A fitted model's guesses (not first-principles results).

According to ML-r²SCAN+rVV10, YHf2O5Cl in P21/c has an energy offset of the second conduction band from the first of 0.09 eV.
At the ML-r²SCAN level, ordered Sr0.75Ba0.25O in Cmmm shows an energy offset of the second conduction band from the first of 0.13 eV.
At the ML-r²SCAN+rVV10 level, C10H17Ru3O5 in P-1 shows an energy offset of the second conduction band from the first of 0.06 eV.
According to ML-r²SCAN, Ba2Zn3F10 in C2/m has an energy offset of the second conduction band from the first of 1.77 eV.
At the ML-r²SCAN level, Ba5Ti2Ga2Cu2O13 in Cmc21 shows an energy offset of the second conduction band from the first of 0.06 eV.
At the ML-r²SCAN+rVV10 level, ordered Ba2PtHf0.5Ti0.5O6 in P-3m1 shows an energy offset of the second conduction band from the first of 0.01 eV.
At the ML-r²SCAN level, Ca3H5Br in I4/mcm shows an energy offset of the second conduction band from the first of 0.23 eV.
At the ML-r²SCAN+rVV10 level, Nd3AlS6 in Cmc21 shows an energy offset of the second conduction band from the first of 0.11 eV.
According to ML-r²SCAN, ErIrBe4 in F-43m has an energy offset of the second conduction band from the first of 0.58 eV.
At the ML-r²SCAN level, Ca2La2O5 in P-3 shows an energy offset of the second conduction band from the first of 0.48 eV.
According to ML-r²SCAN+rVV10, SrCaAuAs in F-43m has an energy offset of the second conduction band from the first of 0.81 eV.
According to ML-r²SCAN+rVV10, HgReO4 in P21/c has an energy offset of the second conduction band from the first of 0.00 eV.
According to ML-r²SCAN+rVV10, C10H16CdO14 in P2/m has an energy offset of the second conduction band from the first of 0.13 eV.
According to ML-r²SCAN+rVV10, Mg3In2Te6 in P3m1 has an energy offset of the second conduction band from the first of 0.63 eV.
According to ML-r²SCAN+rVV10, Cu2W4N2H4SBr2 in P-1 has an energy offset of the second conduction band from the first of 0.33 eV.
At the ML-r²SCAN level, CaTc2O8 in C2/m shows an energy offset of the second conduction band from the first of 0.06 eV.
At the ML-r²SCAN+rVV10 level, C5H4N2O5Pt in P21/c shows an energy offset of the second conduction band from the first of 0.02 eV.
At the ML-r²SCAN level, ordered Ta0.5Nb0.5TiCu6S8 in Aea2 shows an energy offset of the second conduction band from the first of 0.02 eV.
According to ML-r²SCAN, FrLaTl12C5O18 in Cc has an energy offset of the second conduction band from the first of 0.14 eV.
At the ML-r²SCAN level, ZnBeSe2 in Pmc21 shows an energy offset of the second conduction band from the first of 0.23 eV.
At the ML-r²SCAN+rVV10 level, Sr2SBr2 in R-3m shows an energy offset of the second conduction band from the first of 1.64 eV.
At the ML-r²SCAN level, Ra2SrAl2Ga4Sb6O21 in P-1 shows an energy offset of the second conduction band from the first of 0.30 eV.
According to ML-r²SCAN+rVV10, Na2Li2CaMgCd2Bi4 in P1 has an energy offset of the second conduction band from the first of 0.66 eV.
At the ML-r²SCAN+rVV10 level, Rb2NaInF6 in I4/m shows an energy offset of the second conduction band from the first of 3.59 eV.
At the ML-r²SCAN+rVV10 level, CaThCl6 in P-31c shows an energy offset of the second conduction band from the first of 0.02 eV.
According to ML-r²SCAN, RbV2MoO8 in P-1 has an energy offset of the second conduction band from the first of 0.28 eV.
At the ML-r²SCAN level, tetragonal Er2Ge2O7 shows an energy offset of the second conduction band from the first of 1.14 eV.
According to ML-r²SCAN, HfTaFeCoAs2 in P1 has an energy offset of the second conduction band from the first of 0.06 eV.
At the ML-r²SCAN+rVV10 level, CsAlBr4 in Pnma shows an energy offset of the second conduction band from the first of 0.58 eV.
According to ML-r²SCAN+rVV10, F in Cmce has an energy offset of the second conduction band from the first of 0.35 eV.
According to ML-r²SCAN+rVV10, ordered KGa0.5Al0.5Te2 in I-4 has an energy offset of the second conduction band from the first of 0.83 eV.
At the ML-r²SCAN level, Dy5W(BO3)6 in P-1 shows an energy offset of the second conduction band from the first of 0.32 eV.